Machine-learning estimates, not calculations

At the surrogate r²SCAN+rVV10 level, Pmc21 InGaN2(010) [wurtzite (10-10)] on P42/mnm ZnSb2O6(101) shows a work of separation of 1.45 J m-2.
According to surrogate r²SCAN+rVV10, hexagonal MoTe2(0001) covered by GaF3(11-20) has a work of separation of 0.33 J m-2.
According to surrogate r²SCAN+rVV10, CoSn(20-21) covered by TaO2(100) has a work of separation of 1.37 J m-2.
According to surrogate r²SCAN+rVV10, I4/mcm Mo5Si3(101) on P-31m Ta2N(10-10) has a work of separation of 4.92 J m-2.
According to surrogate r²SCAN+rVV10, TaRu(101) covered by Ti4O5(001) has a work of separation of 3.1 J m-2.
According to surrogate r²SCAN+rVV10, GaS(0001) covered by RbYS2(11-20) has a work of separation of 0.27 J m-2.
According to surrogate r²SCAN+rVV10, Pnma BaCO3(101) on P42/nmc ZrO2(001) has a work of separation of 0.81 J m-2.
At the surrogate r²SCAN+rVV10 level, Li3Sb(111) covered by Cd(10-11) (remark: this method failed a lab check: work of separation) shows a work of separation of 0.83 J m-2.
According to surrogate r²SCAN+rVV10, Bi(0001) covered by NbP(101) has a work of separation of 1.06 J m-2.
According to surrogate r²SCAN+rVV10, TaTe2(20-1) covered by CuAu3(111) has a work of separation of 0.85 J m-2.
At the surrogate r²SCAN+rVV10 level, a film of Fe(110) on HfO2(001) (tetragonal zirconia type) (remark: this method failed a lab check: a work of adhesion's change between two substrates) shows a work of separation of 1.76 J m-2.
At the surrogate r²SCAN+rVV10 level, R-3 Zn2SiO4(11-20) on Pmn21 Cu2MgSiSe4(010) shows a work of separation of 0.49 J m-2.
At the surrogate r²SCAN+rVV10 level, CdF2(111) covered by TiAl(001) (remark: this method failed a lab check: work of separation) shows a work of separation of 2.3 J m-2.
At the surrogate r²SCAN+rVV10 level, Pbcn Mo2C(010) on Pm-3m YAg(110) shows a work of separation of 3.6 J m-2.
According to surrogate r²SCAN+rVV10, MnTe(0001) covered by Tl(0001) (remark: this method failed a lab check: work of separation) has a work of separation of 0.5 J m-2.
At the surrogate r²SCAN+rVV10 level, RbCl(100) covered by MgTa2O6(100) shows a work of separation of 0.47 J m-2.